The (110) face of Sr5As2OSe [Cmc21] was studied in ML-r2SCAN+U, where its VBM depth below vacuum equals 3.0 eV.
Within ML-r2SCAN+rVV10, the (100) face of Sr2Bi2S5 [Pnma] is found to have a VBM depth below vacuum of 5.6 eV.
Within ML-DFT-r2SCAN, the (11-20) face of Be8Cd2SeS9 [P3m1] is found to have a VBM depth below vacuum of 5.8 eV.
The (101) face of ZrNbN3 [Pnma] was studied in ML-DFT-r2SCAN, where its VBM depth below vacuum equals 5.9 eV.
The (110) surface of BaGeSe2 [Pmc21] was studied in ML-DFT-r2SCAN, where its VBM depth below vacuum equals 4.1 eV.
The (110) face of V3B7O13I [F-43c] was studied in ML-r2SCAN+U+rVV10, where its VBM depth below vacuum equals 5.0 eV.
The (010) face of C11H16N4O5 [P21] was studied in ML-r2SCAN+rVV10, where its VBM depth below vacuum equals 5.5 eV.
The (0001) surface of PuTe2I2 [R3] was studied in ML-r2SCAN+rVV10, where its VBM depth below vacuum equals 5.7 eV.
The (212) face of Na2FePtO4 [P2/m] was studied in ML-DFT-r2SCAN, where its VBM depth below vacuum equals 3.3 eV.
The (100) face of CdBaP4 [Pna21] was studied in ML-DFT-r2SCAN, where its VBM depth below vacuum equals 3.8 eV.
Within ML-DFT-r2SCAN, the (0001) face of Ca6N3FBr2 [P-3m1] is found to have a VBM depth below vacuum of 5.3 eV.
Within ML-DFT-r2SCAN, the (100) face of Cd4BeSe5 [I-4] is found to have a VBM depth below vacuum of 6.0 eV.
Within ML-DFT-r2SCAN, the (401) face of TiTaO4 [C2] is found to have a VBM depth below vacuum of 4.4 eV.
The (010) face of NaLiSn2N2 [Cm] was studied in ML-r2SCAN+rVV10, where its VBM depth below vacuum equals 3.8 eV.
The (011) surface of Ba2InSbS5 [Pnma] was studied in ML-r2SCAN+rVV10, where its VBM depth below vacuum equals 4.8 eV.
The (100) face of FePO4 [Pnma] was studied in ML-DFT-r2SCAN, where its VBM depth below vacuum equals 8.2 eV.
Within ML-r2SCAN+rVV10, the (3-1-21) surface of K7Na2Zr2Br4Cl13 [P-31c] is found to have a VBM depth below vacuum of 6.3 eV.
The (110) face of SrGa2GeO6 [P21/c] was studied in ML-DFT-r2SCAN, where its VBM depth below vacuum equals 6.6 eV.
Within ML-DFT-r2SCAN, the (131) surface of K4(O2)F2 [C2/m] is found to have a VBM depth below vacuum of 2.6 eV.
The (11-20) face of Zr3N4 [P63/m] was studied in ML-DFT-r2SCAN, where its VBM depth below vacuum equals 5.0 eV.
Within ML-r2SCAN+rVV10, the (010) face of MgSiN2 [Pmc21] is found to have a VBM depth below vacuum of 4.3 eV.
The (0001) face of Li2HfP2 [P-3m1] was studied in ML-DFT-r2SCAN, where its VBM depth below vacuum equals 2.9 eV.
The (100) surface of V2O5 [Fm-3m] was studied in ML-DFT-r2SCAN, where its VBM depth below vacuum equals 8.3 eV.
Within ML-r2SCAN+D4, the (001) surface of ZrIBr [Cm] is found to have a VBM depth below vacuum of 3.9 eV.
Within ML-DFT-r2SCAN, the (0001) face of Li2ZnZr2N4 [R-3m] is found to have a VBM depth below vacuum of 2.7 eV.
Within ML-r2SCAN+rVV10, the (100) face of C11H10N4O3S2 [P-1] is found to have a VBM depth below vacuum of 5.5 eV.
The (100) face of Na6CdBr6Cl2 [Fm-3m] was studied in ML-r2SCAN+rVV10, where its VBM depth below vacuum equals 6.7 eV.
The (101) face of AgZn2GaTe4 [Pmn21] was studied in ML-DFT-r2SCAN, where its VBM depth below vacuum equals 5.3 eV.
The (11-22) face of BaPtNpO6 [P312] was studied in ML-DFT-r2SCAN, where its VBM depth below vacuum equals 5.2 eV.
The (110) face of CdGa2SiSb4 [Pmn21] was studied in ML-r2SCAN+rVV10, where its VBM depth below vacuum equals 4.7 eV.
The (0001) face of FrRbSeO3 [P-3m1] was studied in ML-DFT-r2SCAN, where its VBM depth below vacuum equals 4.1 eV.
Within ML-DFT-r2SCAN, the (31-1) face of CsGaP [C2/m] is found to have a VBM depth below vacuum of 2.5 eV.